Machine-learning estimates, not calculations

| Compound | Symmetry | Case | Method | Remark | Result |
|---|---|---|---|---|---|
| baddeleyite (ZrO$_2$) | - | Zr-Cu pair (Zr$_\text{i}$–Cu$_\text{i}$) | surrogate DFT-HSE06 | shallow levels aren't counted | (4+/5+) level relative to the valence band maximum 3.04 eV |
| 4H-SiC | P6$_3$mc | migration of the Y$_\text{Si}$–Vac$_\text{Si}$ pair, charge state -2 | ML-estimated DFT-r2SCAN | - | migration barrier 3.63 eV |
| ZnTe | F$\bar{4}$3m | Si-P pair (Si$_\text{Zn}$–P$_\text{Te}$) | surrogate DFT-HSE06 | - | binding energy of the complex (neutral defects, positive means attraction) 1.68 eV |
| zincblende InP | F$\bar{4}$3m | Au interstitial migration, charge state -1 | ML-predicted DFT-HSE06 | - | migration barrier 0.83 eV |
| bixbyite In$_2$O$_3$ | Ia$\bar{3}$ | C-Br pair (C$_\text{O}$–Br$_\text{O}$) | ML-DFT-HSE06 | - | binding energy of the complex (Br$_\text{O}^{+}$ + C$_\text{O}^{2+}$ + 3 e⁻ → (Br$_\text{O}$-C$_\text{O}$)$^{0}$, positive means attraction) 0.36 eV |
| cubic GaAs | - | Hf-Cu pair (Hf$_\text{Ga}$–Cu$_\text{Ga}$) | ML-estimated DFT-HSE06 | - | binding energy of the complex (neutral defects, positive means attraction) 1.55 eV |
| HfO$_2$ | Pca2$_1$ | Ta-Sc pair (Ta$_\text{Hf}$–Sc$_\text{Hf}$) | surrogate DFT-HSE06 | - | binding energy of the complex (Sc$_\text{Hf}^{0}$ + Ta$_\text{Hf}^{+}$ → (Sc$_\text{Hf}$-Ta$_\text{Hf}$)$^{+}$, positive means attraction) 0.1 eV |
| θ-Al$_2$O$_3$ | C2/m | P interstitial migration, charge state +3 | ML-estimated DFT-HSE06 | - | migration barrier 1.93 eV |
| α-quartz SiO2 | P3221 | Ga on Si's site next to interstitial H | estimated DFT-HSE06 | - | binding energy of the complex (Fermi energy at the conduction band edge, positive means attraction) -0.81 eV |
| wurtzite GaN | P63mc | I on N's site next to interstitial K | ML-estimated DFT-HSE06 | shallow levels aren't counted | (+/3+) level relative to the valence band maximum 2.47 eV |
| zincblende GaP | F$\bar{4}$3m | migration of the O$_\text{P}$–Vac$_\text{P}$ pair, charge state 0 | surrogate DFT-HSE06 | - | migration barrier 2.82 eV |
| cuprite (Cu$_2$O) | - | K-Li pair (K$_\text{i}$–Li$_\text{Cu}$) | estimated DFT-HSE06 | - | binding energy of the complex (neutral defects, positive means attraction) 0.21 eV |
| zincblende CdTe | F$\bar{4}$3m | Mo interstitial migration, charge state +2 | ML-DFT-r2SCAN | - | migration barrier 0.86 eV |
| rutile GeO$_2$ | P4$_2$/mnm | interstitial vanadium paired with C incorporated on the O sublattice | ML-predicted DFT-HSE06 | - | binding energy of the complex (C$_\text{O}^{2+}$ + vanadium$_\text{i}^{3+}$ → (C$_\text{O}$-vanadium$_\text{i}$)$^{5+}$, positive means attraction) -0.38 eV |
| sinoite (Si$_2$N$_2$O) | - | Li-C pair (Li$_\text{i}$–C$_\text{O}$) | estimated DFT-HSE06 | shallow levels aren't counted | (−/0) level relative to the valence band maximum 3.08 eV |
| w-AlN | - | C-Ba pair (C$_\text{Al}$–Ba$_\text{Al}$) | surrogate DFT-HSE06 | shallow levels aren't counted | (2−/−) level's depth below the conduction band minimum 1.06 eV |
| C | Fd-3m | P on C's site next to Sc on C's site | surrogate DFT-HSE06 | shallow levels aren't counted | (0/+) level relative to the valence band maximum 1.42 eV |
| bulk 2H-WSe$_2$ | P6$_3$/mmc | Br interstitial migration, charge state -1 | surrogate DFT-r2SCAN | - | migration barrier 1.09 eV |
| periclase (MgO) | - | Li-P pair (Li$_\text{i}$–P$_\text{Mg}$) | ML-predicted DFT-HSE06 | shallow levels aren't counted | (2−/−) level relative to the valence band maximum 6.29 eV |
| diamond-cubic Ge | Fd$\bar{3}$m | Si interstitial migration, charge state +2 | ML-predicted DFT-r2SCAN | - | migration barrier 1.05 eV |
| HfSiO4 | I41/amd | Re on Si's site next to a vacancy of Si | ML-estimated DFT-HSE06 | - | binding energy of the complex (Re$_\text{Si}^{3+}$ + Vac$_\text{Si}^{0}$ → (Re$_\text{Si}$-Vac$_\text{Si}$)$^{3+}$, positive means attraction) 0.09 eV |
| beta-Si$_3$N$_4$ | - | O-Cr pair (O$_\text{i}$–Cr$_\text{i}$) | ML-estimated DFT-HSE06 | - | binding energy of the complex (Cr$_\text{i}^{+}$ + O$_\text{i}^{-}$ → (Cr$_\text{i}$-O$_\text{i}$)$^{0}$, positive means attraction) 2.66 eV |
| h-BN | - | N-K pair (N$_\text{B}$–K$_\text{B}$) | ML-estimated DFT-HSE06 | shallow levels aren't counted | (−/0) level's depth below the conduction band minimum 3 eV |
| c-Si | - | interstitial vanadium paired with Cl on a lattice site | surrogate DFT-HSE06 | - | binding energy of the complex (neutral defects, positive means attraction) 2.01 eV |
| zircon-type ZrSiO$_4$ | I4$_1$/amd | Sb interstitial migration, charge state +5 | surrogate DFT-r2SCAN | - | migration barrier 1.99 eV |
| CuAu-type GaInAs$_2$ | - | Li-Cd pair (Li$_\text{i}$–Cd$_\text{Ga}$), modeled as an ordered alloy | estimated DFT-HSE06 | - | binding energy of the complex (Fermi energy at mid-gap, positive means attraction) 0.41 eV |
| ZrHfO$_4$ | Pc | F-O pair (F$_\text{i}$–O$_\text{Zr}$), modeled as an ordered alloy | estimated DFT-HSE06 | - | binding energy of the complex (O$_\text{Zr}^{4-}$ + F$_\text{i}^{-}$ → (O$_\text{Zr}$-F$_\text{i}$)$^{5-}$, positive means attraction) 0.46 eV |
| zincblende SiGe | F$\bar{4}$3m | Sn-Sc pair (Sn$_\text{Ge}$–Sc$_\text{Si}$), modeled as an ordered alloy | ML-predicted DFT-HSE06 | - | binding energy of the complex (neutral defects, positive means attraction) 0.02 eV |
| anatase TiO$_2$ | I4$_1$/amd | migration of the Zn$_\text{Ti}$–Vac$_\text{Ti}$ pair, charge state -6 | ML-estimated DFT-r2SCAN | - | migration barrier 2.05 eV |
| zincblende ZnSe | F$\bar{4}$3m | W-Lu pair (W$_\text{Zn}$–Lu$_\text{Zn}$) | ML-DFT-HSE06 | shallow levels aren't counted | (+/2+) level relative to the valence band maximum 1.22 eV |
| hexagonal La$_2$O$_3$ | P$\bar{3}$m1 | Si-Al pair (Si$_\text{La}$–Al$_\text{La}$) | ML-estimated DFT-HSE06 | - | binding energy of the complex (Al$_\text{La}^{0}$ + Si$_\text{La}^{+}$ → (Al$_\text{La}$-Si$_\text{La}$)$^{+}$, positive means attraction) 0.32 eV |
| fluorite-type CaF$_2$ | Fm$\bar{3}$m | Si interstitial migration, charge state 0 | ML-DFT-HSE06 | - | migration barrier 0.78 eV |